Machine-learning estimates, not calculations

compound, method, work of separation [J/m²]
cubic sodium (110) on cubic LuMg (110), estimated r2SCAN+rVV10, 0.95